Learned estimates of DFT results for real and hypothetical materials.

ML-r²SCAN+rVV10 run on amorphous Ge21Te49S25Se5 (remark: a learned potential made the glass) finished: volumetric mass density = 4.6 g/cc